# Surrogate-model predictions

With ML-r2SCAN, we obtain for tetragonal LiAlS$_{2}$ (space group I4$_{1}$/amd, No. 141) a high-frequency dielectric constant ε$_{∞}$ (r2SCAN) of 5.62.
With ML-r2SCAN and r2SCAN+rVV10, we obtain for cubic Sr$_{2}$Zn$_{15}$Cd$_{3}$Te$_{20}$ (space group Pm$\bar{3}$, No. 200) an electronic contribution to the dielectric constant of 8.1.
Calculations on hexagonal Sm$_{3}$Sc$_{9}$Al$_{4}$Se$_{24}$ (space group P6$_{3}$mc, No. 186) with ML-r2SCAN and r2SCAN+rVV10 yield an electronic contribution to the dielectric constant of 7.55.
Calculations on monoclinic HfSnMn$_{2}$O$_{7}$ (space group C2, No. 5) with ML-r2SCAN yield an electronic contribution to the dielectric constant of 5.28.
With ML-r2SCAN, we obtain for monoclinic YAlSeO$_{6}$ (space group Pc, No. 7) a high-frequency dielectric constant ε$_{∞}$ (r2SCAN) of 3.84.
With ML-HSE06, we obtain for monoclinic Si$_{2}$Ge$_{2}$Te$_{3}$Se$_{3}$ (space group C2/m, No. 12) an electronic contribution to the dielectric constant of 9.2.
With ML-HSE06, on the structure from r2SCAN+U, we obtain for orthorhombic Sr$_{4}$V$_{3}$CrHg$_{2}$GeO$_{16}$ (space group Iba2, No. 45) an electronic contribution to the dielectric constant of 4.81.
Calculations on Na3NpO4(OH)2 (space group Fdd2) with ML-HSE06 yield an electronic contribution to the dielectric constant of 2.76.